Estimates, from a fitted model

# ML-estimated volume per atom [Å^3]; ML-estimated Young's modulus [GPa]
SrNaAsFO4 is 13.81, 82
CsH5S2P2O6 is 14.70, 21.7
RbAlMnO$_4$ is 15.10, 82
Cs2PdI4 is 50.0, 11.0
GaH10N2OF5 is 8.08, 38.6
Cd2LiZn (Fm-3m) is 18.06, 64
CdPb$_2$(CN)$_6$ is 18.47, 25.9
K2LiTaS4 is 26.5, 20.5